ML-r²SCAN predicts that Ba16 La7 Pd31 Y7 in Imma, orthorhombic has a ΔE_f of -0.70 eV per atom.

ML-r²SCAN+U+rVV10 predicts that V3Cu4MoO13 in P63cm has a ΔE_f of -1.69 eV per atom.

ML-r²SCAN predicts that Cr1 Cs2 H6 Rb1 in Fm-3m, cubic has a ΔE_f of -0.28 eV per atom.

ML-r²SCAN gives amorphous Fe53Zn22La25 (remark: a learned potential made the glass) a density of 6.90 g/cm^3.

ML-HSE gives Cd3 Cl2 O2 in P21/c, monoclinic an optical dielectric constant of 3.90.

ML-r²SCAN+rVV10 gives an Ag4 Ca3 Zn2(132) slab in Cccm, orthorhombic a workfunction of 3.33 eV.

ML-PBEsol+U gives Br2 Cd1 O2 Sr2 in C2/m, monoclinic a static dielectric constant κ of 11.1.

ML-r²SCAN+rVV10 with HSE06 band edges gives Cu(111) on LaInO3(100) (orthorhombic perovskite structure) an electron barrier height of 1.58 eV.

ML-r²SCAN gives amorphous Y44W32Pb24 oxide (remark: a learned potential made the glass) a total dielectric constant (electronic + ionic) of 17.3.

ML-r²SCAN predicts that the (001) surface of Zr4TiC5 in Pm has a workfunction of 4.00 eV.

ML-r²SCAN gives Hf4 Lu2 N8 Re1 in C2/c, monoclinic a bulk modulus B of 230 GPa.

ML-r²SCAN with HSE06's shift gives amorphous Se-Si-B (12 at.% Si and 6 at.% B, balance Se) (remark: a learned potential made the glass; this method failed a lab check) a predicted optical band gap (Tauc) of 1.67 eV.

ML-r²SCAN with hybrid band edges predicts that the Zr0.8Dy0.2O1.9–1L WS2 interface (remark: a learned potential made the glass; this method failed a lab check; 4f levels left out) has a ΔE_c (barrier for electrons) of 1.85 eV.

an ML model of a learned potential predicts that amorphous silicon aluminum titanium oxide (Si0.52Al0.34Ti0.14O1.83) has a density of 2.49 g/cm^3.

ML-r²SCAN+rVV10 with HSE06 band edges predicts that I-43d Y2C3(100) on Pmn21 Cu2MgSiS4(110) (remark: this method failed a lab check) has an electron barrier height of 1.20 eV.

ML-r²SCAN predicts that Au3 Hg3 In2 in Pmmm, orthorhombic has a shear modulus of elasticity of 7.8 GPa.

ML-r²SCAN gives the NiSi–ZrO2 interface (remark: a learned potential made the glass) a work of separation W_sep without relaxation of 1.57 J/m².

ML-r²SCAN gives TiB2O5 in P21/c (at 300 K) a phonon thermal conductivity of the isotopically pure crystal of 16.5 W/m·K.

ML-r²SCAN predicts that a Mo1 Se8 V3(001) slab in Pm, monoclinic has an E_surf of 0.07 J/m².

ML-r²SCAN+rVV10 predicts that Sm3CoGaS7 in Fd-3m (at 300 K) has a phonon thermal conductivity of the isotopically pure crystal of 1.93 W/m·K.

ML-r²SCAN gives a pair of Ga_Ge and Ge_Ga antisite defects in Ga6 Ge5 in R-3c, rhombohedral (charge: 0) a defect formation energy E_form of a closely spaced antisite pair of 0.35 eV.

ML-r²SCAN gives the Bi3Zr–ZrO2 interface, with 4.5 O/nm² at the interface (remark: a learned potential made the glass; this method failed a lab check) an effective work function (EWF) of 4.13 eV.

an ML model of a dielectric-dependent hybrid+SOC predicts that β-Al0.75Ga1.25O3/β-Al1.25Ga0.75O3 on β-Al0.25In0.25Ga1.5O3(−201) (remark: this method failed a lab check) has a ΔE_v (β-Al0.75Ga1.25O3 relative to β-Al1.25Ga0.75O3) of 0.17 eV.

ML-r²SCAN+rVV10 gives C18H16N6 in P-3, trigonal a ΔE_f of 0.04 eV per atom.

ML-r²SCAN gives Eu1 Zn2 in C2/c, monoclinic (remark: without LO-TO splitting) a maximum zone-center phonon frequency (no LO-TO splitting) of 168 1/cm.

ML-r²SCAN+rVV10 gives a B2 S4 W1(0001) slab in R3m, rhombohedral an E_surf of 0.16 J/m².

ML-r²SCAN+rVV10 gives amorphous Co43Si41Al16 oxide (remark: a learned potential made the glass) a density of 3.34 g/cm^3.

ML-r²SCAN+rVV10 predicts that a neutral Se monovacancy (V(Se)) in Bi1 Sb2 Se5 in P63/mmc, hexagonal (Se-rich) has a ΔE_f of 0.62 eV.

ML-r²SCAN gives As4 Mg1 Ni3 Sr2 in P-4m2, tetragonal a plasma energy of 3.34 eV.

ML-r²SCAN predicts that Co3Bi4Rh3Au3 in Ima2 has a plasma energy of 2.61 eV.

ML-r²SCAN+rVV10 predicts that potassium tetraselenoantimonate (K3SbSe4) in R3c, rhombohedral has an average linear thermal expansion coefficient at room temperature of 28.7 ppm/°C.

ML-HSE predicts that Cu6 Fe4 O15 Sc2 in Cc, monoclinic has an optical dielectric constant of 5.28.